ML estimates (not calculations)

crystal  space group  case  functional  remark  result
orthorhombic V₄Al₇Ti₂₄Si  Aem2, No. 39  (110) surface plane  ML-r2SCAN+rVV10  -  surface energy 2.3 J/m²
Cs2SrP4O12  I-4  -  ML-G0W0 with spin-orbit coupling  -  estimated band gap 9.3 eV
Mn4GeSe8  R-3m  -  ML-DFT (r2SCAN)  -  plasma frequency 2.2 eV
amorphous Co86B4Cr7Si3  -  -  ML-DFT (r2SCAN)  a learned potential made the glass  density 8.5 g/cm³
single-layer MoSSe (Se side down)/Cd(10-10)  -  -  ML-r2SCAN+rVV10  -  unrelaxed work of separation 0.4 J/m²
InAs0.8125Sb0.1875/Al0.0625Ga0.9375As0.3125Sb0.6875 on InSb(001)  -  -  ML-HSE06+SOC  this method failed a lab check  electron barrier from the first layer into the second 0.4 eV
Pt(111)/Nb-ended NbB₂(0001) interface  -  -  ML-r2SCAN+rVV10  this method failed a lab check  work of separation 6.0 J/m²
trigonal GaBeSiP₃  P3₁, No. 144  (10-10) surface plane  ML-r2SCAN+rVV10  -  surface energy 1.2 J/m²
monoclinic Zr₆AsSe₃  P2₁/m, No. 11  -  ML-DFT (r2SCAN)  -  shear modulus 51 GPa
SrMgAg2In2  P-3m1  Mg migration by the interstitial mechanism, path: the easiest  ML-r2SCAN on a learned potential's paths  -  migration barrier 0.4 eV
orthorhombic GeZrO₃  Amm2, No. 38  Ge vacancy migration, ion charge: 2, path: the easiest  ML-HSE06 on a learned potential's paths  -  migration barrier 1.6 eV
Mg2Hg3S5  P-3c1  -  ML-DFT (r2SCAN)  -  electronic permittivity by r2SCAN 7.0